| Formula | Space group | Case | Functional | Remark | Result |
|---|---|---|---|---|---|
| Fe1 Ni1 O8 V2 | P-1, no. 2 | - | ML-r2SCAN+U | - | estimated VBM–CBM gap 0.51 eV |
| Sr2C3 | R-3m | - | ML-r2SCAN, averaged at 300 K, over all directions | - | average effective mass of holes 0.88 m_e |
| film of Ba(110) on Si-terminated CoSi(111) | - | - | ML-r2SCAN+rVV10 | this method failed a lab check | interface separation energy 2.33 J/m^2 |
| Ba4 Ni1 O19 Pb6 Y4 | P2/m, no. 10 | neutral Ba vacancy (V_Ba), μ_Ba at the Ba-rich limit | ML-r2SCAN+U | - | defect formation energy 7.43 eV |
| Pd2Bi | C2/m | - | ML-r2SCAN | - | room-temperature resistivity 24.0 μΩ cm |
| Ca1 Ho2 Se4 | Pnma, no. 62 | - | ML-r2SCAN | without LO-TO splitting | highest Γ-point phonon frequency 233 1/cm |
| Fm-3m PbF2(110) on a P63/mmc WSe2(0001) substrate | - | - | ML-r2SCAN+rVV10 with HSE06 band edges | - | valence band offset ΔE_v (positive if lower in WSe2) -2.05 eV |
| Ge/Al0.6875In0.3125P grown on GaAs(001) | - | - | ML-HSE06 + spin-orbit coupling | this method failed a lab check | conduction band offset ΔE_c (positive if lower in Ge) -0.07 eV |
| Pnma LaYO3(110) on a C2/c NdNbO4(110) substrate | - | - | ML-r2SCAN+rVV10 with HSE06 band edges | 4f levels left out | valence band offset ΔE_v (positive if lower in NdNbO4) 0.50 eV |
| RaMgSiS4 | Ama2 | - | ML-r2SCAN+rVV10 | - | static ε_r 8.0 |
| Y3Co2 | R-3 | (0001) surface | ML-r2SCAN+rVV10 | - | surface formation energy 1.11 J/m^2 |
| Au2(CrO3)2(CrO4) | Cmc21 | - | ML-HSE06 | - | electronic part of the relative permittivity (ε_el) 4.68 |